According to ML-r²SCAN, Cu8AlAs2 in Immm, #71 has a mean interband ε2 from 800 to 2500 nm of 36.8. At the ML-r²SCAN level, Yb8InAl7O24 in Pm-3m shows a distance to the next conduction band of 0.03 eV. According to ML-r²SCAN, Ba3Sn2Ga9 in P-1 has a plasmonic quality −ε1/ε2 at 633 nm of 0.08. According to ML-r²SCAN+SOC, K3YNb2Ag4SeS9 in P-1, #2 has a r2SCAN gap with the coupling of 1.74 eV.